ML-r²SCAN predicts that a neutral nitrogen-site vacancy in Gd3Nb3Si5P2N18 [C2, #5] (N-rich conditions) has an E_f of 2.47 eV.
ML-r²SCAN gives ScHfCuGa [F-43m, #216] an E_form of -0.37 eV per atom.